Rough figures, taken from calculations and perturbed at random

crystal; space group; case; functional; remark; result
rhombohedral perovskite lanthanum aluminate; -; F substitutional on O complexed with an Al vacancy; approximate HSE06; -; binding energy (positive if they attract) (F_O(+1) + v_Al(-3) → F_O–v_Al(-2)) 0.61 eV
zinc-blende indium phosphide; -; interstitial Mo (Moᵢ) diffusion, q=+1, unpaired electrons: 5; approximate HSE06; The test that the top is a first-order saddle didn't settle; migration barrier (in all three dimensions) 1.26 eV
cubic Sc2O3; Ia-3; F on O's site next to a vacancy of O; approximate HSE06; -; binding energy (positive if they attract) (F_O(-1) + v_O(-1) + e⁻ → F_O–v_O(-3)) -0.13 eV
2H-WSe2; P63/mmc; P on Se's site next to a vacancy of W; approximate HSE06; "P_Se–v_W(0) can rearrange into a lower defect; P_Se–v_W can rearrange into a lower defect"; binding energy (positive if they attract) (between neutral defects) 1.25 eV
4H-SiC; P63mc; O on C's site next to interstitial F; approximate HSE06; -; binding energy (positive if they attract) (Fermi level at the conduction band's bottom) 1.43 eV
HZO (HfZrO₄); No. 7; F substitutional on O complexed with an Y substitutional on Zr, compositionally ordered alloy; approximate HSE06; -; binding energy (positive if they attract) (Fermi level at the conduction band's bottom) 0.36 eV
m-zirconia; -; Ca substitutional on Zr complexed with a Ti substitutional on Zr; approximate HSE06; the host may rearrange around Ca_Zr–Ti_Zr(0); transition level above valence band (0/-2) 1.4 eV
α-calcium fluoride; -; La substitutional on Ca complexed with a Na substitutional on Ca; approximate HSE06; -; binding energy (positive if they attract) (La_Ca(+1) + Na_Ca(0) → La_Ca–Na_Ca(+1)) 0.08 eV
A-lanthanum oxide; -; F substitutional on O complexed with a Zr substitutional on La; approximate HSE06; -; transition level above valence band (0/-1) 5.02 eV
monoclinic hafnium oxide; -; interstitial Ti (Tiᵢ) diffusion, q=+2; approximate HSE06; "If the spin changes on the way, to 2 unpaired electrons, the barrier in r2SCAN could be as low as 2.66 eV; If the spin changes on the way, to 2 unpaired electrons, the barrier in HSE06 could be as low as 2.61 eV"; migration barrier (along [1 0 1]) 2.76 eV
cubic boron nitride; -; Mg substitutional on B complexed with an O substitutional on N; approximate HSE06; at or just beyond a band edge in HSE06; transition level above valence band (0/-2) 5.96 eV
anatase TiO2; I41/amd; F on O's site next to a vacancy of Ti; approximate HSE06; -; binding energy (positive if they attract) (F_O(+1) + v_Ti(-4) → F_O–v_Ti(-3)) 1.24 eV